Estimates, from a fitted model

For each compound: ML-estimated shear modulus [GPa]; ML-estimated formation enthalpy [eV/atom]; ML-estimated Debye temperature [kelvins]; ML-estimated heat conductivity [W/(m K)]; ML-estimated average atomic volume [Å^3]
CsZnF3 (cesium zinc trifluoride) 23.0 -2.9 270 2.0 17.15
La3Si5Al19 39.9 -0.29 410 26 19.29
Cd2 Ge1 25.9 0.01 230 12 22.7
Al1 C4 Ir6 Si4 81 -0.33 310 16 12.34
Ag3AlF6 18.6 -2.2 250 1.0 13.07
Ni3 Si4 74 -0.39 490 45 12.66
Gd5 Si6 57 -0.8 350 6.4 21.5
cubic Mg2Si0.088Sn0.55Ge0.352Bi0.01 (#225) 37.8 -0.31 390 3.0 23.9